Predictions of a model fitted to DFT (not calculations).

[ML-r²SCAN] Gd in Im-3m, dilute solid solution of zirconium: E_sol relative to the pure solute element = 0.68 eV